To the reader: each result here is what a machine-learned model estimates the named functional would give, not a calculation or measurement. Some random noise has been added.

The relaxed work of separation for Pt(111) on HfO2(-111) (baddeleyite structure) with 1.0e15 Mg atoms per square centimetre between them (remark: this method failed a lab check: a work of adhesion's change between two substrates), according to estimated r2SCAN+rVV10, is 1.6 J/m2.
When Ca(001) deposited over 12.5 atoms of F per square nanometre on rhenium diboride-type ReB2(11-20) (remark: this method has passed no lab check, and failed one on pairs that react) is treated with estimated r2SCAN+rVV10, the relaxed interfacial work of separation is 2.7 J/m2.
The estimated r2SCAN bulk-to-interface segregation energy for one Nb atom in an interstitial position at the junction of VIr3 (relaxed from COD 1538096) and Si(111) (remark: an idealized interface) is -2.7 eV.
Q: What is the estimated HSE06 defect-pair binding energy (all species neutral, positive for attraction) for the S_i defect immediately neighbouring substitutional C on the O site in bixbyite Sc2O3? A: 3.0 eV.
The table lists the estimated HSE06 complex binding energy (sum of the two neutral formation energies minus that of the neutral pair) for Y on a host lattice site paired with the H-on-Ge substitution at nearest-neighbour distance in germanium as 2.75 eV.
Method: estimated HSE06; property: binding energy (cost of moving the two defects far apart, all species neutral); structure: fluorite CaF2 with P occupying one F site sitting right next to an extra Co atom between lattice sites; value: about 5.4 eV.
The estimated HSE06 number for the pair binding energy (neutral charge states, negative if unbound) of zinc-blende CdTe containing interstitial Al and a single Ti interstitial as nearest neighbours is about 1.49 eV.
In estimated r2SCAN, the relaxed work of adhesion associated with the Os(0001)/Ta2C(01-12) (anti-CdI2 structure) boundary decorated with an amount of Cl equivalent to 1/4 ML (remark: not checked against measurements) is about 1.77 J/m2.
Here the film-substrate work of separation (including relaxation, with the impurity remaining on the surface where it is more stable) for a layer of Cr(110) on a substrate of Ta2C(01-12) (anti-CdI2 structure) with N at a dose of 1.3e15 cm^-2 sandwiched between them (remark: not checked against measurements) is given by estimated r2SCAN as about 3.2 J/m2.
The predicted pair binding strength (energy by which the neutral pair lies below its separate neutral constituents) for silicon containing a substitutional La atom and Zr at a site normally held by Si as nearest neighbours, using estimated HSE06, is about 3.2 eV.
We report the estimated r2SCAN minimum segregation energy (interface minus semiconductor interior, at the most favourable site) for Zn on the Si sublattice at the interface between CoSi (FeSi type) and SiGe(110) (remark: an idealized interface) as -0.8 eV.
Evaluating the binding energy (cost of moving the two defects far apart, all species neutral) for a substitutional Ru atom in the first coordination shell of an interstitial B atom in Si (Fd-3m) with estimated HSE06 gives 2.4 eV.
Using estimated r2SCAN, we find that the dopant segregation energy (positive if the dopant prefers the semiconductor interior to every interface site) for a single Bi atom replacing Si where Cu meets SiGe(110) (remark: an idealized interface) is about -1.1 eV.
According to estimated r2SCAN+rVV10, the film-substrate work of separation (including relaxation, with the impurity remaining on the surface where it is more stable) for a film of Sn(100) on HfSi2(111) (C49 structure) with S at 3.5 atoms per nm² at the interface (remark: this method has passed no lab check, and failed one on pairs that react) equals 0.8 J/m².
